Estimates for ideal, clean interfaces

NaBiO₃(0001) on top of RhF₃(011̄2) was studied in estimated r2SCAN+rVV10, where its work of separation equals 0.54 J m⁻².
I4/mmm MoSi2(001) on C2/m Ni3Sn4(100) was studied in estimated r2SCAN+rVV10, where its work of separation equals 2.87 J m⁻².
ScRh₃(111) on top of InSe(0001) [P6̄m2] was studied in estimated r2SCAN+rVV10 (remark: this method failed a lab check: work of separation), where its work of separation equals 1.24 J m⁻².
Within estimated r2SCAN+rVV10, Pt₃Si(110) on top of MgB₉N(0001) (remark: this method failed a lab check: work of separation) is found to have a work of separation of 3.98 J m⁻².
Within estimated r2SCAN+rVV10, ScPt(110) on top of Co₂MnGa(100) is found to have a work of separation of 3.6 J m⁻².
Na(100) on top of TaB(001) was studied in estimated r2SCAN+rVV10, where its work of separation equals 1.36 J m⁻².
Within estimated r2SCAN+rVV10, NbIr₃(100) on top of NdOCl(001) (remark: this method failed a lab check: work of separation) is found to have a work of separation of 1.16 J m⁻².
Mo₅Si₃(110) on top of SrBi₂O₄(100) was studied in estimated r2SCAN+rVV10 (remark: this method failed a lab check: work of separation), where its work of separation equals 1.15 J m⁻².
TiH₂(101) on top of MgPd(100) was studied in estimated r2SCAN+rVV10, where its work of separation equals 2.41 J m⁻².
Ta₄AlC₃(0001) on top of monoclinic MoO₂(010) was studied in estimated r2SCAN+rVV10, where its work of separation equals 3.75 J m⁻².
Within estimated r2SCAN+rVV10, MgAg(111) on top of SiC₂N₄(111) (remark: this method failed a lab check: work of separation) is found to have a work of separation of 1.32 J m⁻².
Within estimated r2SCAN+rVV10, I-43m Pd16S7(110) on Im-3m Fe(110) is found to have a work of separation of 3.42 J m⁻².
NdGa₂(101̄1) on top of BaPdS₂(110) was studied in estimated r2SCAN+rVV10 (remark: this method failed a lab check: work of separation), where its work of separation equals 1.45 J m⁻².
Ta(100) on top of Cu₃Au(110) was studied in estimated r2SCAN+rVV10, where its work of separation equals 3.98 J m⁻².
SrAgP(101̄0) on top of PtGeSe(010) was studied in estimated r2SCAN+rVV10, where its work of separation equals 0.9 J m⁻².
HoTl(110) on top of HfC(100) was studied in estimated r2SCAN+rVV10, where its work of separation equals 2.03 J m⁻².
P-62m TaN(10-11) on Cmcm Zr3AlN(021) was studied in estimated r2SCAN+rVV10, where its work of separation equals 3.72 J m⁻².
MoSi₂(001) on top of ZnSe(100) was studied in estimated r2SCAN+rVV10 (remark: this method failed a lab check: work of separation), where its work of separation equals 0.94 J m⁻².
Within estimated r2SCAN+rVV10, Pnnm Pd2B(010) on Fd-3m NdPt2(110) is found to have a work of separation of 3.07 J m⁻².
Within estimated r2SCAN+rVV10, hexagonal Co(0001) on top of YSi(001) is found to have a work of separation of 2.79 J m⁻².
a film of Al(111) on RuO₂(101) was studied in estimated r2SCAN+rVV10 (remark: this method has passed no lab check, and failed one on pairs that react), where its work of separation equals 3.82 J m⁻².
CaZrO₃(001) on top of orthorhombic SrZrO₃(001) was studied in estimated r2SCAN+rVV10, where its work of separation equals 3.13 J m⁻².
ScAl₃(110) on top of ZrB₁₂(110) was studied in estimated r2SCAN+rVV10, where its work of separation equals 3.68 J m⁻².
Within estimated r2SCAN+rVV10, a film of In(101) on TaN-terminated tungsten carbide-structured TaN(101̄1) (remark: this method has passed no lab check, and failed one on pairs that react) is found to have a work of separation of 2.08 J m⁻².